Machine-learning estimates, not calculations

alpha-GaN, Br on the N site paired with a N atom at an interstitial site
functional: estimated HSE06
binding energy (positive if they attract) (Fermi level at the conduction band's bottom): 0.78 eV

zinc-blende InP, Ga on P's site next to Re on In's site
functional: ML-HSE06
binding energy (positive if they attract) (Ga_P(-1) + Re_In(+1) → Ga_P–Re_In(0)): 1.57 eV

SiC, 0 state of vacancy-assisted O on C sites (with V_C), 3C
functional: ML-predicted r2SCAN
activation energy for migration: 4.16 eV

crystalline InGaZnO4, with Ga and Zn ordered in rows, Nb on Zn's site next to interstitial Be
functional: ML-HSE06
binding energy of the pair in charge state +3: -0.57 eV

HfO2 in P21/c, interstitial S atoms carrying total charge 0, monoclinic
functional: ML-predicted r2SCAN
migration enthalpy: 1.73 eV

α-Al2O3, Ga substituting for Al in the first coordination shell of the Se-on-O substitution
functional: estimated HSE06
pair binding energy for a Fermi level at the conduction band's bottom: 0.81 eV

CuAu-I ordered InGaAs2, first-neighbour pair formed by a single N atom replacing As and the Sn-on-Ga substitution, an ordered alloy
functional: estimated HSE06
complex binding energy with E_F at the valence band's top: 0.06 eV

monoclinic ZrO2 in P21/c, Ca on Zr's site next to In on Zr's site
functional: ML-HSE06
remark: shallow levels aren't counted
(0/-1) level measured from the valence band maximum: 0.84 eV

C in Fd-3m, nearest-neighbor pair of Sn at a C site and a Ga_C substitution
functional: ML-HSE06
binding energy in the neutral charge state: 0.13 eV

α-quartz SiO2, vacancy of O next to interstitial H
functional: ML-predicted HSE06
pair binding energy (v_O(0) + H_i(-1) → v_O–H_i(-1)): 0.18 eV

bixbyite Y2O3, 0 state of W(i)
functional: estimated HSE06
migration barrier: 1.86 eV

anatase TiO2 in I41/amd, first-neighbour pair formed by an empty Ti lattice site and the Ti monovacancy
functional: ML-HSE06
binding energy of the -8 complex: -0.94 eV

rhombohedral perovskite LaAlO3, substitutional Si on the Al sublattice next to a Zr atom occupying a La site
functional: ML-estimated HSE06
binding energy when E_F lies at the valence band's top: 0.01 eV

wurtzite ZnO, S interstitial [-2]
functional: ML-HSE06
energy barrier for diffusion (excluding formation): 1.09 eV

wurtzite AlN, Fe_Al-Fe_Al complex
functional: ML-predicted HSE06
remark: shallow levels aren't counted
location of ε(+1/0) above the valence band edge: 0.33 eV

In2O3 in Ia-3, migration of interstitial Fe, bixbyite, charge +1
functional: ML-estimated r2SCAN
kinetic barrier to long-range diffusion: 0.59 eV

bulk 2H-WSe2, Ga_W substitutional defect in the first coordination shell of one Sc atom in place of a host W atom
functional: estimated HSE06
pair binding energy for a Fermi level at mid-gap: -0.04 eV

rutile GeO2, Zn on the Ge sublattice and one Li atom in place of a host Ge atom on neighbouring sites
functional: ML-estimated HSE06
binding energy for all-neutral constituents: 1.55 eV

zinc-blende GaSb, nearest-neighbor pair of an extra, interstitial lithium atom and calcium substituting for gallium
functional: ML-HSE06
association energy for Ca_Ga(-1) + Li_i(+1) → Ca_Ga–Li_i(0): 0.38 eV

HfSiO4, Mn atom at an interstitial site, q = +1, zircon-type
functional: surrogate r2SCAN
kinetic barrier to long-range diffusion: 0.67 eV

cubic BN, interstitial Li next to the Zn_B substitutional defect
functional: surrogate HSE06
remark: shallow levels aren't counted
transition level above valence band (+1/0): 0.26 eV

zinc-blende CdTe, mobile interstitial S in the -2 charge state
functional: surrogate r2SCAN
migration barrier: 1.03 eV

hexagonal La2O3, Li occupying one La site paired with a single F atom replacing O at nearest-neighbour distance
functional: ML-HSE06
binding energy for F_O(+1) + Li_La(0) → F_O–Li_La(+1): 0.47 eV

Hf0.5Zr0.5O2 in hafnia's polar orthorhombic form, with Hf and Zr in alternate (001) planes, one K atom in place of a host Zr atom directly beside a single Na atom replacing Hf
functional: ML-estimated HSE06
pair binding energy (K_Zr(+1) + Na_Hf(-1) → K_Zr–Na_Hf(0)): 1.74 eV